Estimated by a model fitted to DFT

When a Be-for-Hf substitution next to interstitial O in monoclinic hafnium(IV) oxide is calculated with ML-estimated HSE06 (remark: shallow levels aren't counted), the (+1/0) thermodynamic transition level above the valence band edge is 1.02 eV.